All values below are estimates from a machine-learned model of what the named method would give, not calculations or measurements. Some random noise has been added.

The ML-estimated HSE06 functional places the interstitial binding energy (relative to the existing neutral cluster and a distant neutral interstitial, positive if bound) for an interstitial Co atom attached to the Bi2V cluster in silicon at 2.32 eV.
For interstitial Mo and Mn at an interstitial site in adjacent positions in the Ge (Fd-3m) lattice, the neutral binding energy (referenced to the two isolated neutral defects, positive if pairing is favoured) expected from ML-estimated HSE06 is 1.8 eV.
The ML-estimated HSE06 number for the interstitial trapping energy of the dopant-decorated vacancy Sn2V in Si with the Pt_i defect attached (remark: all defects neutral) is 3.4 eV.
Within the ML-estimated HSE06 approximation, the full dissociation energy (cost of separating the cluster into a vacancy and individual dopants, all neutral) for the vacancy-centred CBeV cluster in silicon takes the value about 2.17 eV.
